rhombohedral W2TiS4 (No. 160) by ML-r2SCAN (remark: without LO-TO splitting) -> highest-frequency Γ mode without LO–TO splitting 418 cm^-1
PZT 50/50 (110) [perovskite (100)] grown on AgLaOSe(001) [P4/nmm] by ML-r²SCAN+rVV10 with HSE06 band edges -> hole barrier from the film into the substrate -0.91 eV
film of crystalline MoTiN2 on hafnium oxide by ML-r2SCAN (remark: a learned potential made the glass) -> unrelaxed work of separation 1.99 J m⁻²
strontium dialuminate (100) covered by tantalum disilicide (0001) by ML-r²SCAN+rVV10 with HSE06 band edges (remark: this method failed a lab check) -> Schottky barrier to the conduction band 1.49 eV
orthorhombic ZrCoIr(110) surface (No. 74) by ML-r2SCAN -> surface energy per unit area 2.38 J m⁻²
tetragonal NbPd (No. 119) by ML-r2SCAN -> ΔEf -0.27 eV per atom
monoclinic La3Sc21Fe6SbSe8 (No. 15) by ML-r2SCAN -> shear elastic modulus 39.8 GPa
trigonal ordered Mg0.125Zn0.875O (No. 156), Mg-site Li, optimal growth conditions for forming the defect by ML-r²SCAN with HSE06 band edges (remark: further charges may be stable) -> formation energy (EF = Eg/2) 0.66 eV
rhombohedral Na3Sn2ClF6 (No. 167), Sn-site Sb by ML-r²SCAN with HSE06 band edges (remark: further charges may be stable) -> (-/0) defect level above the top of the valence band 3.32 eV
CsSb (Pnma) by ML-r²SCAN+rVV10 -> shear elastic modulus 6.4 GPa
triclinic Mg2As2O7 (No. 2) by ML-r2SCAN -> average linear thermal expansivity at T = 300 K 8.9 ×10⁻⁶ K⁻¹
orthorhombic KB3O5 (No. 19) by ML-HSE06 -> electronic dielectric constant 2.29